P-4m2 AlGaAs<sub>2</sub>(112) [zincblende (110)] deposited on P6<sub>3</sub>/mmc Ru(10-10) / ML-r²SCAN+rVV10 (remark: this method failed a lab check) / work of separation: 3.05 J/m²